Estimated by a model fitted to DFT

| formula | space group | system | functional | result |
|---|---|---|---|---|
| diamond cubic Si | Fd-3m | Cr atom at an interstitial site beside a Te_Si substitution | estimated HSE06 | binding energy (positive if they attract) (Te_Si(+1) + Cr_i(+1) → Te_Si–Cr_i(+2)) 0.17 eV |
| 4H-SiC | - | B_Si-Sb_Si complex | surrogate HSE06 | binding energy (positive if they attract) (Fermi level at the conduction band's bottom) 0.62 eV |
| alpha-quartz SiO2 | P3221 | N at a site normally held by O in the first coordination shell of Ga on the O sublattice | ML-estimated HSE06 | binding energy in the neutral charge state 2.82 eV |
| zinc-blende GaAs | F-43m | C on As's site next to Y on Ga's site | ML-estimated HSE06 | complex binding energy with E_F at the conduction band's bottom 0.31 eV |
| β-Ga2O3 | - | Cu interstitial immediately neighbouring the Cu interstitial | estimated HSE06 | binding energy (positive if they attract) (Cu_i(+1) + Cu_i(+1) → Cu_i–Cu_i(+2)) -0.02 eV |
| zircon (ZrSiO4) | - | Al_Zr-Na_Zr complex | ML-estimated HSE06 | binding energy (positive if they attract) (Al_Zr(-1) + Na_Zr(-3) → Al_Zr–Na_Zr(-4)) -0.67 eV |
| baddeleyite-type HfO2 | - | Mo substituting for Hf next to Si on the Hf site | estimated HSE06 | binding energy (positive if they attract) (Mo_Hf(-1) + Si_Hf(-1) → Mo_Hf–Si_Hf(-2)) 0 eV |
| wurtzite AlN | - | W at an Al site beside Sn in place of one Al atom | ML-predicted HSE06 | binding energy (positive if they attract) (Fermi level at mid-gap) -0.39 eV |
| alpha-Ge | - | interstitial Li with the Cu_i defect as its nearest neighbour | surrogate HSE06 | fixed-charge binding energy (q = +2) -0.13 eV |
| zincblende Si0.5Ge0.5 | F-43m | complex of vanadium at an interstitial site and a Sb-for-Si substitution, chemically ordered alloy | surrogate HSE06 | pair binding energy (Sb_Si¹⁺ + vanadium_i¹⁺ ⇌ (Sb_Si-vanadium_i)²⁺, energy cost of separating the pair) -0.15 eV |
| θ-Al2O3 | C2/m | nearest-neighbour pair of a single Be atom replacing Al and K at an interstitial site | ML-HSE06 | binding energy (positive if they attract) (Fermi level at the conduction band's bottom) 0.77 eV |
| rutile SnO2 | P42/mnm | nearest-neighbour pair of one Mg atom in place of a host Sn atom and a single Sn vacancy | ML-predicted HSE06 | binding energy (attraction positive) for Mg_Sn(-1) + v_Sn(0) → Mg_Sn–v_Sn(-1) 1.57 eV |
| wurtzite GaN | - | interstitial copper beside sulfur at a nitrogen site | ML-predicted HSE06 | binding energy of the neutral pair 0.91 eV |
| bixbyite In2O3 | Ia-3 | S_O-O_i pair | ML-HSE06 | charge-neutral pair binding energy 0.95 eV |
| m-ZrO2 | - | 1NN complex of C on the Zr sublattice with the Ti_Zr substitutional defect | ML-predicted HSE06 | fixed-charge binding energy for C_Zr(-2) + Ti_Zr(-1) → C_Zr–Ti_Zr(-3) 0.15 eV |
| molybdenite (MoS2) | P63/mmc | Fe substituting for Mo next to a Zr_Mo substitution | surrogate HSE06 | pair binding energy at total charge -1 0.14 eV |
| diamond | - | nearest-neighbour configuration of the S_C substitutional defect and the Cr interstitial | surrogate HSE06 | energy gain upon S_C(0) + Cr_i(0) → S_C–Cr_i(0) 3.41 eV |
| cuprite Cu2O | - | complex of the K_i defect and Re occupying one Cu site at nearest-neighbour separation | ML-predicted HSE06 | E_B (neutral) 0.1 eV |
| wurtzite BeO | P63mc | Sc_Be-Zn_Be complex | ML-predicted HSE06 | binding energy, neutral complex from neutral partners 0.54 eV |
| bixbyite Sc2O3 | - | Li_i-Ni_i complex | surrogate HSE06 | binding energy for all-neutral constituents 0.46 eV |
| zinc-blende GaP | F-43m | Se on P's site next to interstitial vanadium (V, which isn't a vacancy) | estimated HSE06 | association energy for Se(P) (q = +1) + vanadium(i) (q = 0) + e⁻ → (Se(P)-vanadium(i)) (q = 0) (> 0 is attractive) 0.4 eV |
| zinc-blende ZnSe | - | B on Zn's site next to Nb on Zn's site | estimated HSE06 | Fermi-level-dependent binding energy at mid-gap -0.15 eV |